Surrogate-model predictions for known or invented materials:

1. NbN(100) [Fm-3m]/BaZrO3(110) [Pm-3m] Schottky contact: ML-r2SCAN+rVV10 with HSE06 band edges (remark: this method failed a lab check) E_c − E_F at the interface 0.43 eV
2. Co(0001) [P6_3/mmc]/YAlO3(110) [Pnma] Schottky contact, lattice match 3: ML-r2SCAN+rVV10 with HSE06 band edges (remark: this method failed a lab check) E_c − E_F at the interface 3.25 eV